These calculated values have been blurred a little, so none is exact

According to approximate HSE06, a complex of indium at the hafnium position and a lithium interstitial (In$_\text{Hf}$–Li$_\text{i}$) in monoclinic HfO$_2$ (P2$_1$/c) has a (+/0) CTL below the CBM of 4.74 eV. At the approximate HSE06 level, a complex of germanium at the silicon position and germanium at the silicon position (GeSi–GeSi) in quartz (SiO$_2$) (P3$_2$21) (remark: Ge_Si–Ge_Si(-2) has rearranged away from the named sites; some electrons of Ge_Si–Ge_Si(-2) may be the host's own; the host may rearrange around Ge_Si–Ge_Si(-2)) shows an association energy (energy released on pairing) for n-type limit, E$_F$ = E$_c$ of 0.16 eV. At the approximate HSE06 level, silicon diffusing interstitially in YF$_3$ (Pnma) (orthorhombic, charge state +4) (remark: 1 of the search's elastic bands or relaxations gave no result, which could hide a lower path) shows a [0 1 0] migration barrier of 2.25 eV. According to approximate HSE06, a complex of lanthanum at the zirconium position and an oxygen vacancy defect (LaZr–VO) in monoclinic ZrO$_2$ (P2$_1$/c) has an association energy (energy released on pairing) for La$_\text{Zr}$′ + Vac$_\text{O}^{•}$ → (La$_\text{Zr}$–Vac$_\text{O}$)$^{×}$ of 0.35 eV. According to approximate HSE06, a complex of yttrium at the aluminum position and an aluminum vacancy defect (YAl–VAl) in 2H-AlN (remark: Y_Al–v_Al(+1) can rearrange into a lower defect; Y_Al–v_Al can rearrange into a lower defect; the host may rearrange around Y_Al–v_Al(+1)) has a (+/0) CTL above the VBM of 0.83 eV. At the approximate HSE06 level, Ge on C's site next to interstitial C in C (Fd-3m) shows a (0/-) CTL above the VBM of 2.98 eV. According to approximate HSE06, a complex of magnesium at the aluminum position and a hydrogen interstitial (Mg$_\text{Al}$–H$_\text{i}$) in rhombohedral LaAlO$_3$ has a (0/2-) CTL above the VBM of 4.32 eV. According to approximate HSE06, a complex of a silicon antisite on the hafnium site and a hafnium vacancy defect (SiHf–VHf) in hafnon (HfSiO$_4$) (remark: the host may rearrange around Si_Hf–v_Hf(+2); the host may rearrange around v_Hf(+2)) has an association energy (energy released on pairing) for Si$_\text{Hf}^{×}$ + Vac$_\text{Hf}^{••}$ → (Si$_\text{Hf}$–Vac$_\text{Hf}$)$^{••}$ of 2.16 eV.